# Estimates from a network trained on simulations for materials that may not exist

With ML-r²SCAN, we obtain for K$_3$Ge$_4$F$_{12}$ in No. 229 a plasma frequency ω$_p$ of 2.20 eV. Calculations on In on Hg's site in Mg2HgCdSe4 in I-42m with ML-r²SCAN+rVV10 with HSE06 band edges (remark: further charges may be stable) yield a transition level ε(0/-) measured from the VBM of 2.16 eV. With ML-r²SCAN on a learned potential's paths, we obtain for migration of the Np vacancy in NpCoPt in No. 74 (path: the easiest) a migration barrier E$_m$ of 1.48 eV. With ML-r²SCAN, we obtain for Ti$_4$OSb in No. 15 a predicted band-gap energy of 0.00 eV. Calculations on the (11-23) surface plane of Al$_2$ZnMo$_3$F$_{17}$ in No. 148 (from the bulk band edges) with ML-r²SCAN+U yield an ionisation energy of 7.56 eV. Calculations on the (10-14) surface plane of Mn$_2$Pd$_4$IrSn in No. 166 with ML-r²SCAN yield a WF of 4.41 eV. Calculations on Fm-3m CaO(100) on top of I4/m Ba$_2$CaWO$_6$(001) with ML-r²SCAN+rVV10 (remark: this method failed a lab check) yield an interfacial work of separation of 1.19 J/m^2. With ML-HSE, we obtain for a (10-17)-oriented surface of rhombohedral AgSr2N in R-3m (from the bulk band edges) an ionisation energy of 3.02 eV. With ML-HSE, we obtain for the (101) surface of AcNbO4 in I41/a (from the bulk band edges) an ionisation energy of 6.25 eV. With ML-r²SCAN, we obtain for MgIrF6 in P-31c an effective mass (holes) of 19.6 mₑ. With ML-r²SCAN+rVV10, we obtain for the TaSe$_2$/1L MoTe$_2$ contact an unrelaxed work of adhesion of 0.34 J/m^2. Calculations on Nb on Ti's site in Ba4Ti3O10 in Fmm2 with ML-DD-RSH-CAM (remark: further charges may be stable) yield a transition level ε(+/0) measured from the VBM of 4.10 eV.